Within ML-r²SCAN+rVV10, Ca3 Cu1 F5 N1 in Fddd is found to have a spacing of the two lowest CBs of 0.73 eV.
Ag1 As1 Rb2 in Cmcm was studied in ML-r2SCAN, where its spacing of the two lowest CBs equals 0.30 eV.
Cs4 Sn3 Sr1 Te9 in R3 was studied in ML-r²SCAN+rVV10, where its spacing of the two lowest CBs equals 0.19 eV.
SnHSe in P21/c was studied in ML-r²SCAN+rVV10, where its spacing of the two lowest CBs equals 0.17 eV.